Surrogate-model predictions

{"compound": "Si2N2O", "space_group": "Cmc21", "system": "Te-on-O substitution directly beside O at a site normally held by N", "method": "surrogate HSE06", "remark": "shallow levels aren't counted", "ε(-1/-3) − E_V [eV]": 6.23}
{"compound": "monoclinic ZrO2", "system": "manganese in place of one zirconium atom next to strontium substituting for zirconium", "method": "surrogate HSE06", "remark": "shallow levels aren't counted", "thermodynamic -3/-4 level above the valence band [eV]": 3.47}
{"compound": "bixbyite In2O3", "space_group": "Ia-3", "system": "Ag_In-H_i pair", "method": "ML-predicted HSE06", "remark": "shallow levels aren't counted", "transition level above valence band (+1/0) [eV]": 0.74}
{"compound": "zinc-blende CdTe", "system": "Si at a Cd site paired with Ti at a Cd site", "method": "ML-estimated HSE06", "remark": "shallow levels aren't counted", "location of ε(+4/+3) above the valence band edge [eV]": 0.23}
{"compound": "polar orthorhombic HfO2", "system": "As_O substitutional defect directly beside La substituting for Hf", "method": "ML-estimated HSE06", "remark": "shallow levels aren't counted", "+2/0 ionization level above the VBM [eV]": 2.31}
{"compound": "zinc-blende SiC", "system": "O in place of one Si atom next to a Na interstitial", "method": "ML-predicted HSE06", "remark": "shallow levels aren't counted", "ε(+2/+1) − E_V [eV]": 0.48}
{"compound": "BN", "space_group": "F-43m", "system": "nearest-neighbor pair of an In atom occupying a B site and substitutional Ga on the B sublattice", "method": "ML-estimated HSE06", "remark": "shallow levels aren't counted", "energy of the +1/0 transition above the valence band top [eV]": 0.56}
{"compound": "cubic CaF2", "system": "interstitial C atom adjacent to the Sb_Ca substitutional defect", "method": "estimated HSE06", "remark": "shallow levels aren't counted", "transition level above valence band (+1/0) [eV]": 5.22}
{"compound": "β-Si3N4", "system": "nearest-neighbor pair of P replacing a N atom and Br replacing a N atom", "method": "ML-HSE06", "remark": "shallow levels aren't counted", "E(0/-2) − E_VBM [eV]": 5.1}
{"compound": "Hf0.5Zr0.5O2 in hafnia's polar orthorhombic form, with Hf and Zr in alternate (001) planes", "system": "Y_Hf substitutional defect in the first coordination shell of the O interstitial", "method": "estimated HSE06", "remark": "shallow levels aren't counted", "E(+1/-1) − E_VBM [eV]": 1.16}
{"compound": "bromellite (BeO)", "system": "complex of boron at a beryllium site and substitutional tantalum on the beryllium sublattice", "method": "ML-estimated HSE06", "remark": "shallow levels aren't counted", "transition level for 0/-2 relative to the VBM [eV]": 7.53}
{"compound": "α-quartz SiO2", "system": "vacant Si site paired with Nb on the Si sublattice at nearest-neighbour distance", "method": "ML-HSE06", "remark": "shallow levels aren't counted", "transition level for -3/-4 relative to the VBM [eV]": 7.55}
{"compound": "diamond cubic Si", "space_group": "Fd-3m", "system": "nearest-neighbour configuration of the C_i defect and the Ag_Si substitutional defect", "method": "ML-predicted HSE06", "remark": "shallow levels aren't counted", "ε(+1/0) referenced to the valence band edge [eV]": 0.27}
{"compound": "diamond", "system": "Mg on C's site next to interstitial Mn", "method": "estimated HSE06", "remark": "shallow levels aren't counted", "0/-1 charge-state transition energy above the VBM [eV]": 3.64}
{"compound": "2H-MoS2", "space_group": "P63/mmc", "system": "nearest-neighbor pair of a H atom at an interstitial site and substitutional Te on the S sublattice", "method": "ML-predicted HSE06", "remark": "shallow levels aren't counted", "+1/0 ionization level above the VBM [eV]": 1.05}
{"compound": "zinc-blende GaAs", "space_group": "F-43m", "system": "complex of N replacing an As atom and substitutional Re on the Ga sublattice", "method": "ML-predicted HSE06", "remark": "shallow levels aren't counted", "0/-1 level, VBM-referenced [eV]": 1.17}
{"compound": "hexagonal La2O3", "space_group": "P-3m1", "system": "Na interstitial and As at a site normally held by O on neighbouring sites", "method": "ML-HSE06", "remark": "shallow levels aren't counted", "E(+2/+1) − E_VBM [eV]": 2.39}
{"compound": "sapphire (Al2O3)", "system": "chlorine atom occupying an oxygen site paired with a cobalt interstitial", "method": "ML-predicted HSE06", "remark": "shallow levels aren't counted", "energy of the 0/-1 transition above the valence band top [eV]": 7.91}
{"compound": "MgO", "space_group": "Fm-3m", "system": "nearest-neighbor pair of Ti replacing a Mg atom and La on the Mg site", "method": "ML-predicted HSE06", "remark": "shallow levels aren't counted", "ε(+2/+1) above the valence band maximum [eV]": 4.39}
{"compound": "crystalline InGaZnO4, with Ga and Zn ordered in rows", "system": "Al substituting for Zn paired with a Fe_i interstitial", "method": "ML-predicted HSE06", "remark": "shallow levels aren't counted", "transition level above valence band (+4/+3) [eV]": 0.3}
{"compound": "rutile SnO2", "system": "La_Sn-Ti_Sn pair", "method": "estimated HSE06", "remark": "shallow levels aren't counted", "transition level for 0/-1 relative to the VBM [eV]": 1.04}
{"compound": "zinc-blende ZnS", "system": "C on S's site next to C on S's site", "method": "ML-HSE06", "remark": "shallow levels aren't counted", "-3/-4 charge-state transition energy above the VBM [eV]": 2.76}
{"compound": "zinc-blende GaSb", "system": "W_Ga substitution paired with a Sb interstitial", "method": "surrogate HSE06", "remark": "shallow levels aren't counted", "ε(+1/0) − E_V [eV]": 0.2}